{"formula": "C14H11CsO4", "sg": "C2/c", "xc": "ML-r²SCAN", "direction-averaged phonon thermal conductivity of the isotopically pure crystal at 300 K from the Boltzmann transport equation with r2SCAN [W/m-K]": 1.01}
{"formula": "AgBiSe2", "sg": "No. 122", "case": "temperature: 300", "xc": "ML-r²SCAN", "direction-averaged phonon thermal conductivity of the isotopically pure crystal at 300 K from the Boltzmann transport equation with r2SCAN [W/m-K]": 0.38}
{"formula": "YMg2TaN4", "sg": "No. 152", "case": "temperature: 300", "xc": "ML-r²SCAN", "direction-averaged phonon thermal conductivity of the isotopically pure crystal at 300 K from the Boltzmann transport equation with r2SCAN [W/m-K]": 4.2}
{"formula": "K2SnS5", "sg": "I4/mcm", "xc": "ML-r2SCAN+rVV10", "direction-averaged phonon thermal conductivity of the isotopically pure crystal at 300 K from the Boltzmann transport equation with r2SCAN [W/m-K]": 1.20}
{"formula": "Cs2TeSe4", "sg": "I4/m", "case": "at 300 K", "xc": "ML-r2SCAN+rVV10", "monoisotopic lattice thermal conductivity [W/m-K]": 0.74}
{"formula": "RbGa2SnAs5", "sg": "P-1", "case": "at 300 K", "xc": "ML-r2SCAN+rVV10", "monoisotopic lattice thermal conductivity [W/m-K]": 2.36}
{"formula": "SnAl2O4", "sg": "No. 156", "case": "300 K", "xc": "ML-r²SCAN", "monoisotopic lattice thermal conductivity [W/m-K]": 8.8}
{"formula": "SrH2Te2O8", "sg": "P21/c", "case": "at 300 K", "xc": "ML-r²SCAN", "monoisotopic lattice thermal conductivity [W/m-K]": 2.01}
{"formula": "KPS2", "sg": "No. 15", "case": "temperature: 300", "xc": "ML-r2SCAN+rVV10", "direction-averaged phonon thermal conductivity of the isotopically pure crystal at 300 K from the Boltzmann transport equation with r2SCAN [W/m-K]": 0.88}
{"formula": "Sr2GaSbS5", "sg": "Cmc21", "xc": "ML-r2SCAN+rVV10", "direction-averaged phonon thermal conductivity of the isotopically pure crystal at 300 K from the Boltzmann transport equation with r2SCAN [W/m-K]": 1.47}
{"formula": "Li4Y3AsS8", "sg": "No. 166", "case": "300 K", "xc": "ML-r²SCAN", "monoisotopic lattice thermal conductivity [W/m-K]": 1.42}
{"formula": "PbHf2O6", "sg": "P321", "case": "temperature: 300", "xc": "ML-r²SCAN", "direction-averaged phonon thermal conductivity of the isotopically pure crystal at 300 K from the Boltzmann transport equation with r2SCAN [W/m-K]": 5.7}
{"formula": "SrSnS3", "sg": "No. 62", "xc": "ML-r²SCAN", "direction-averaged phonon thermal conductivity of the isotopically pure crystal at 300 K from the Boltzmann transport equation with r2SCAN [W/m-K]": 2.44}
{"formula": "RbCu3TiPo4", "sg": "No. 11", "xc": "ML-r2SCAN+rVV10", "direction-averaged phonon thermal conductivity of the isotopically pure crystal at 300 K from the Boltzmann transport equation with r2SCAN [W/m-K]": 0.54}
{"formula": "BaBi3Ga3TiO12", "sg": "R3", "case": "at 300 K", "xc": "ML-r2SCAN+U", "monoisotopic lattice thermal conductivity [W/m-K]": 1.82}
{"formula": "InGaTeO6", "sg": "P-31c", "xc": "ML-r²SCAN", "direction-averaged phonon thermal conductivity of the isotopically pure crystal at 300 K from the Boltzmann transport equation with r2SCAN [W/m-K]": 13.4}
{"formula": "ZnSnP2", "sg": "I-42d", "case": "at 300 K", "xc": "ML-r²SCAN", "monoisotopic lattice thermal conductivity [W/m-K]": 44}
{"formula": "InV3O9", "sg": "No. 15", "xc": "ML-r²SCAN", "direction-averaged phonon thermal conductivity of the isotopically pure crystal at 300 K from the Boltzmann transport equation with r2SCAN [W/m-K]": 1.43}
{"formula": "InS2", "sg": "No. 14", "case": "300 K", "xc": "ML-r²SCAN", "monoisotopic lattice thermal conductivity [W/m-K]": 2.07}
{"formula": "CaSe", "sg": "No. 186", "case": "temperature: 300", "xc": "ML-r²SCAN", "direction-averaged phonon thermal conductivity of the isotopically pure crystal at 300 K from the Boltzmann transport equation with r2SCAN [W/m-K]": 7.8}
{"formula": "Cd3ZnP8", "sg": "No. 4", "case": "temperature: 300", "xc": "ML-r2SCAN+rVV10", "direction-averaged phonon thermal conductivity of the isotopically pure crystal at 300 K from the Boltzmann transport equation with r2SCAN [W/m-K]": 5.1}
{"formula": "Sr3CaCr2Ni2O12", "sg": "No. 2", "case": "300 K", "xc": "ML-r²SCAN", "monoisotopic lattice thermal conductivity [W/m-K]": 1.91}
{"formula": "GeOSe", "sg": "No. 81", "case": "300 K", "xc": "ML-r²SCAN", "monoisotopic lattice thermal conductivity [W/m-K]": 3.6}
{"formula": "BaAg8Cd3Zn12Ga8S32", "sg": "No. 1", "case": "300 K", "xc": "ML-r²SCAN", "monoisotopic lattice thermal conductivity [W/m-K]": 1.48}